## triclinic Lu(TeO3)Cl (No. 1)
ML-r²SCAN results
isotropic average of the lattice thermal conductivity tensor at 300 K without isotopic disorder (phonon Boltzmann equation, r2SCAN meta-GGA): 1.84 W/m-K

## orthorhombic RbAgO (No. 61), at a temperature of 300 K
ML-r²SCAN results
lattice thermal conductivity κ_pure of isotopically pure material: 1.11 W/m-K

## tetragonal BaGeF4 (No. 140), at a temperature of 300 K
ML-r²SCAN results
lattice thermal conductivity κ_pure of isotopically pure material: 1.42 W/m-K

## orthorhombic Na3Li3CdI4Br4 (No. 65)
ML-r2SCAN+rVV10 results
isotropic average of the lattice thermal conductivity tensor at 300 K without isotopic disorder (phonon Boltzmann equation, r2SCAN meta-GGA): 0.71 W/m-K